Surrogate-model predictions

At the surrogate HSE06 level, Fe on Ga's site next to interstitial F in beta-Ga2O3 (space group C2/m) shows a binding energy of the pair in charge state +1 of 0.31 eV. At the estimated HSE06 level, Na at a Hf site beside a Na_Hf substitution in monoclinic HfO2 shows a binding energy (positive if they attract) (Na_Hf(-1) + Na_Hf(0) → Na_Hf–Na_Hf(-1)) of 1.2 eV. According to ML-HSE06, a nearest-neighbor pair of a Ga vacancy and substitutional Nb on the Ga sublattice in wurtzite GaN has a neutral binding energy of 4.36 eV. According to ML-HSE06, the W_Ti-H_i pair in tetragonal SrTiO3 (space group I4/mcm) has an association energy for W_Ti(0) + H_i(+1) → W_Ti–H_i(+1) of -0.01 eV. According to ML-predicted HSE06, the Mn_Hf-Si_Hf complex in HfZrO4 (space group Pc) (an ordered alloy) has an equilibrium binding energy at the host's own trapped hole's level of 0.28 eV. At the ML-HSE06 level, interstitial Be next to interstitial N in 4H-SiC (space group P63mc) shows a charge-conserving binding energy for Be_i(+2) + N_i(0) → Be_i–N_i(+2) of 1.5 eV. At the ML-estimated HSE06 level, the As_Si-Be_i pair in alpha-quartz SiO2 (space group P3221) shows an energy gain upon As_Si(+1) + Be_i(+2) → As_Si–Be_i(+3) of -2.18 eV. According to ML-hybrid DFT (HSE06), interstitial vanadium adjacent to a Zr substitutional on Zn in wurtzite zinc oxide (space group P6₃mc) has a complex binding energy for Zr_Zn²⁺ + vanadiumᵢ⁺ + e⁻ -> (Zr_Zn–vanadiumᵢ)²⁺ (positive if bound) of -0.51 eV. At the ML-predicted HSE06 level, the first-neighbour pair formed by a single Li atom replacing Al and one Cr atom in an interstitial position in wurtzite AlN shows a stabilization energy of the pair in Li_Al(-2) + Cr_i(0) → Li_Al–Cr_i(-2) of 0.74 eV. According to surrogate HSE06, the first-neighbour pair formed by an empty Si lattice site and the S-on-Si substitution in SiGe, ordered as zinc blende (the real alloy is random) has an energy released by the reaction S_Si(+2) + v_Si(-1) → S_Si–v_Si(+1) of 1.05 eV.